Task: estimate the ML-r2SCAN+U result for Ca3CrHf2O9 (C2/m).
Answer: estimated hydrostatic deformation potential of the lowest direct gap (dE/d ln V) -0.49 eV

Q: What does ML-r2SCAN give for rhombohedral Ti3NdCa12LiO20 (No. 160) (remark: 4f levels left out)?
A: The estimated hydrostatic deformation potential of the lowest direct gap (dE/d ln V) is -0.53 eV.

Task: estimate the ML-r2SCAN result for monoclinic AlRaP6H8 (No. 3).
Answer: estimated hydrostatic deformation potential of the lowest direct gap (dE/d ln V) 0.76 eV

Q: What does ML-r2SCAN give for monoclinic Sc2(CN2)3 (scandium carbodiimide) (No. 6)?
A: The estimated hydrostatic deformation potential of the lowest direct gap (dE/d ln V) is -1.16 eV.

Q: What does ML-r2SCAN give for monoclinic Zn2Ca2P3 (No. 12)?
A: The estimated hydrostatic deformation potential of the lowest direct gap (dE/d ln V) is 0.17 eV.

Task: estimate the ML-r2SCAN result for monoclinic AgAlO2 (silver aluminate) (No. 10).
Answer: estimated hydrostatic deformation potential of the lowest direct gap (dE/d ln V) -2.74 eV

Task: estimate the ML-r2SCAN+rVV10 result for monoclinic C9H6F3NOS (No. 4).
Answer: estimated hydrostatic deformation potential of the lowest direct gap (dE/d ln V) 0.93 eV

Q: What does ML-r2SCAN+U give for rhombohedral W3CoV7Lu2O29 (No. 146)?
A: The estimated hydrostatic deformation potential of the lowest direct gap (dE/d ln V) is 0.52 eV.

Task: estimate the ML-r2SCAN+rVV10 result for trigonal MoAsTe2 (No. 164).
Answer: estimated hydrostatic deformation potential of the lowest direct gap (dE/d ln V) 0.39 eV

Task: estimate the ML-r2SCAN result for tetragonal RhAgCu3Ga4Mn3S12 (No. 122).
Answer: estimated hydrostatic deformation potential of the lowest direct gap (dE/d ln V) -0.55 eV

Q: What does ML-r2SCAN+rVV10 give for monoclinic SnTl2S4 (No. 12)?
A: The estimated hydrostatic deformation potential of the lowest direct gap (dE/d ln V) is 2.37 eV.

Task: estimate the ML-r2SCAN+rVV10 result for triclinic Se14F24Cu2O18 (No. 2).
Answer: estimated hydrostatic deformation potential of the lowest direct gap (dE/d ln V) 0.62 eV

Task: estimate the ML-r2SCAN result for rhombohedral Sc2CuSbO6 (No. 146).
Answer: estimated hydrostatic deformation potential of the lowest direct gap (dE/d ln V) -1.95 eV

Task: estimate the ML-r2SCAN+U result for Fr2KCeF6 (Fm-3m).
Answer: estimated hydrostatic deformation potential of the lowest direct gap (dE/d ln V) -1.24 eV

Q: What does ML-r2SCAN+U give for layered perovskite potassium tetrafluorozincate?
A: The estimated hydrostatic deformation potential of the lowest direct gap (dE/d ln V) is -3.49 eV.